These calculated values have been blurred a little, so none is exact

approximate HSE06 predicts that N on O's site next to Ta on Hf's site in HfO2 in Pca21 (remark: the host may rearrange around N_O–Ta_Hf(+6); N_O–Ta_Hf(+6) may not be converged) has a transition level above valence band (+6/+4) of 1.02 eV.